Formula; Space group; Theory; mh [m0]
UCl4F; #87; ML-r2SCAN+rVV10; 34
RbCrI3; #15; ML-r2SCAN+U+rVV10; 4.2